These calculated values have been blurred a little, so none is exact

- Al2O3, Zr_Al-V_Al pair, q = -2, θ-phase: approximate r2SCAN migration enthalpy (along [0 1 0]) 2.92 eV
- diamond cubic Si, interstitial N as a nearest neighbour of the C-on-Si substitution: approximate HSE06 binding energy (positive if they attract) (C_Si(0) + N_i(+1) → C_Si–N_i(+1)) 1.11 eV
- hexagonal GaN, N vacancy beside an Al_Ga substitution: approximate HSE06 defect-pair binding energy for Al_Ga(0) + v_N(0) → Al_Ga–v_N(0) -0.28 eV
- HfO2, Zr_Hf–V_Hf complex [-4], polar orthorhombic: approximate HSE06 (remark: The r2SCAN search in 96 sites also met a path whose top is at only about 2.3 eV) kinetic barrier to long-range diffusion (within the (0 1 0) plane) 3.07 eV
- diamond-cubic Ge in Fd-3m, one In atom in place of a host Ge atom adjacent to In on the Ge sublattice: approximate HSE06 location of ε(-1/-2) above the valence band edge 0.25 eV